Surrogate-model predictions

Within ML-estimated r²SCAN+rVV10, TbHg(110) [Pm-3m] with a Ni3C(11-23) [R-3c] overlayer is found to have a work of separation of 3.4 J/m².
Ba(110) on YOF(0001) (rhombohedral oxyfluoride structure) was studied in ML-estimated r²SCAN+rVV10 (remark: this method failed a lab check: a work of adhesion's change between two substrates), where its work of separation equals 0.5 J/m².
Within ML-estimated r²SCAN+rVV10, Fe2B(101) [I4/mcm] with a Mo3Ge(100) [Pm-3n] overlayer is found to have a work of separation of 3.9 J/m².
P4/mmm TiAl(001) on F-43m AlSb(100) was studied in ML-estimated r²SCAN+rVV10 (remark: this method failed a lab check: work of separation), where its work of separation equals 3.3 J/m².
R-3 Mo3Te4(10-11) on Fd-3m C(100) was studied in ML-estimated r²SCAN+rVV10 (remark: this method failed a lab check: work of separation), where its work of separation equals 1.2 J/m².
Within ML-estimated r²SCAN+rVV10, BaAgSb(10-10) [P63/mmc] with a Ba2OTe(001) [P4/nmm] overlayer is found to have a work of separation of 0.4 J/m².
Ga(010) on orthorhombic perovskite-type LaInO3(001) was studied in ML-estimated r²SCAN+rVV10 (remark: this method failed a lab check: a work of adhesion's change between two substrates), where its work of separation equals 1.4 J/m².
CdTe(110) [F-43m] with an Yb(111) [Fm-3m] overlayer was studied in ML-estimated r²SCAN+rVV10 (remark: this method failed a lab check: work of separation), where its work of separation equals 1.4 J/m².